Properties predicted by machine learning for possibly hypothetical materials

We ran ML-HSE06 + spin-orbit coupling on the GaAs1−xSbx (x = 0.0625)–Hg0.125Zn0.875S0.125Se0.875 heterointerface, strained to AlP (001) (remark: this method failed a lab check) and found that its conduction-band offset (second layer minus the first layer) is -0.22 eV.
We ran ML-HSE06 + spin-orbit coupling on Si0.28125Ge0.71875/Ge on Si0.375Ge0.625(001) (remark: this method failed a lab check) and found that its conduction-band offset (second layer minus the first layer) is 0.07 eV.
When In0.4375Ga0.5625As0.5Sb0.5/In0.125Ga0.875Sb on GaSb(001) is calculated with ML-HSE06 + spin-orbit coupling (remark: this method failed a lab check), the conduction-band offset (second layer minus the first layer) is 0.43 eV.
When GaSb/Hg0.0625Mg0.9375Se on InAs(001) is calculated with ML-HSE06 + spin-orbit coupling (remark: this method failed a lab check), the conduction-band offset (second layer minus the first layer) is 0.06 eV.
When the Ge1−xSnx (x = 0.0625)–InxGa1−xAs (x = 0.75) heterointerface, strained to Ge (110) is calculated with ML-HSE06 + spin-orbit coupling (remark: this method failed a lab check), the conduction-band offset (second layer minus the first layer) is -0.33 eV.
We ran ML-HSE06 + spin-orbit coupling on the InN–In0.3125Al0.625Ga0.0625N heterointerface, strained to In0.0625Al0.9375N (0001) (remark: this method failed a lab check) and found that its conduction-band offset (second layer minus the first layer) is 1.04 eV.
When the In0.0625Al0.75Ga0.1875As–Si1−xGex (x = 0.8125) heterointerface, strained to Si (001) is calculated with ML-HSE06 + spin-orbit coupling (remark: this method failed a lab check), the conduction-band offset (second layer minus the first layer) is 0.08 eV.
We ran ML-HSE06 + spin-orbit coupling on the Al0.4375Ga0.5625As0.9375Sb0.0625–Al0.9375Ga0.0625As0.625P0.375 heterointerface, strained to GaAs (110) (remark: this method failed a lab check) and found that its conduction-band offset (second layer minus the first layer) is -0.29 eV.
When the MgS1−xSex (x = 0.1875)–Al0.0625Ga0.9375As0.1875P0.8125 heterointerface, strained to GaAs (001) is calculated with ML-HSE06 + spin-orbit coupling (remark: this method failed a lab check), the conduction-band offset (second layer minus the first layer) is -0.36 eV.
When the Ge–Si1−xGex (x = 0.6875) heterointerface, strained to GaAs (001) is calculated with ML-HSE06 + spin-orbit coupling (remark: this method failed a lab check), the conduction-band offset (second layer minus the first layer) is -0.08 eV.
We ran ML-HSE06 + spin-orbit coupling on the In0.5Al0.1875Ga0.3125As–InxAl1−xAs (x = 0.5625) heterointerface, strained to GaAs (001) (remark: this method failed a lab check) and found that its conduction-band offset (second layer minus the first layer) is 0.23 eV.
We ran ML-HSE06 + spin-orbit coupling on the InAs1−xPx (x = 0.4375)–Zn0.5Mg0.5Se0.6875Te0.3125 heterointerface, strained to InP (110) (remark: this method failed a lab check) and found that its conduction-band offset (second layer minus the first layer) is 0.79 eV.